| crystal | symmetry | case | theory | result |
|---|---|---|---|---|
| YB12 (211) | Fm-3m, cubic | - | an ML model of the study of adsorption in HSE06 (starting from r2SCAN's structures) | HSE06-calculated nitrogen adsorption energy ΔE_N -1.3 eV |
| W2Ni8Pt | C2/m | (001) surface | ML-DFT (r2SCAN) | adsorption energy E_ads of S at the r2SCAN level -2.2 eV |
| Y6Co2Rh | C2/m | (310) surface | an ML model of the study of adsorption in HSE06 (starting from r2SCAN's structures) | HSE06-calculated hydrogen adsorption energy ΔE_H -1.1 eV |
| Li3Fe15NiAu (118) | I4mm, tetragonal | - | ML-DFT (r2SCAN) | adsorption energy E_ads of S at the r2SCAN level -2.8 eV |
| Tb3Ga8 (401) | C2/m, monoclinic | - | ML-RPBE | O adsorption energy (RPBE) -1.2 eV |
| Sr5Ca4MgTe10 (131) | P2/m, monoclinic | - | ML-RPBE | H adsorption energy (RPBE) 1.2 eV |
| YbPt6Cu6 | Immm | (112) surface | an ML model of the study of adsorption in HSE06+D4 (starting from r2SCAN's structures) | energy of adsorption of hydrogen from D4-corrected HSE06 -0.9 eV |
| Rh2SbTe2 | P63/mmc | (0001) surface | an ML model of the study of adsorption in HSE06+D4 (starting from r2SCAN's structures) | energy of adsorption of fluorine from D4-corrected HSE06 1.1 eV |
| PbNiTe (100) | P213, cubic | - | an ML model of the study of adsorption in HSE06 (starting from r2SCAN+rVV10's structures) | E_ads of CO (HSE06) -1.1 eV |
| PtTe (0001) | R-3m, rhombohedral | - | ML-DFT (r2SCAN) | adsorption energy E_ads of O at the r2SCAN level 2.0 eV |
| Cu2GaAlS4 | I-42m | (102) surface | ML-RPBE | H adsorption energy (RPBE) 0.0 eV |
| RhZnGe | P4/nmm | (001) surface | ML-RPBE | H adsorption energy (RPBE) 0.1 eV |
| CsPaTeO6 (010) | Imma, orthorhombic | - | an ML model of the study of adsorption in HSE06 (starting from r2SCAN's structures) | HSE06-calculated fluorine adsorption energy ΔE_F 0.4 eV |
| FeCo6Ge (0001) | P-6m2, hexagonal | - | ML-RPBE | RPBE adsorption energy of OH -0.2 eV |
| Zn12Cu9IrRh2 (110) | Fm-3m, cubic | - | ML-DFT (r2SCAN) | adsorption energy E_ads of H at the r2SCAN level -0.6 eV |
| Y2ZrO5 (013) | Pnma, orthorhombic | - | an ML model of the study of adsorption in HSE06 (starting from r2SCAN's structures) | HSE06-calculated fluorine adsorption energy ΔE_F 0.8 eV |
| Zr7Si7Ni7Ir | I4 | (130) surface | ML-BEEF-vdW, on RPBE's structures | E_ads(S) from BEEF-vdW -2.9 eV |
| Pt9Au2Hg2InAl2 (001) | Amm2, orthorhombic | - | ML-RPBE | RPBE adsorption energy of OOH 4.4 eV |
| Mg2Cd3TeSe4 | P2/m | (20-1) surface | ML-RPBE | H adsorption energy (RPBE) 1.4 eV |
| Cs2MgS3 (001) | Cc, monoclinic | - | an ML model of the study of adsorption in HSE06 (starting from r2SCAN+rVV10's structures) | HSE06-calculated hydrogen adsorption energy ΔE_H 0.6 eV |
| Ni2Si3 (01-11) | P-3m1, trigonal | - | ML-RPBE | C adsorption energy (RPBE) 3.1 eV |
| Ba5Al3Cu3NiPt (101) | P4mm, tetragonal | - | ML-RPBE | H adsorption energy (RPBE) -0.5 eV |
| PtNb2Co9 | R-3m | (0001) surface | ML-RPBE | RPBE adsorption energy of CO -1.6 eV |
| Ba4P2O (100) | I-42d, tetragonal | - | an ML model of the study of adsorption in HSE06 (starting from r2SCAN+rVV10's structures) | E_ads of CO (HSE06) -0.7 eV |